Surrogate-model predictions for possibly hypothetical materials (not calculations)

We ran ML-r2SCAN and r2SCAN+rVV10 on ThMo6Se3S5 (P1) and found that its maximum polar-mode LO frequency ω<sub>LO</sub> is 413 1/cm.
When monoclinic PH<sub>4</sub>BAsO<sub>4</sub>F (No. 9) is calculated with ML-r2SCAN and r2SCAN+rVV10, the maximum polar-mode LO frequency ω<sub>LO</sub> is 3083 1/cm.
We ran ML-r²SCAN on monoclinic CaGe<sub>2</sub>S<sub>5</sub> (No. 15) and found that its maximum polar-mode LO frequency ω<sub>LO</sub> is 463 1/cm.
When V2W2O11 (Cm) is calculated with ML-r²SCAN, the maximum polar-mode LO frequency ω<sub>LO</sub> is 1099 1/cm.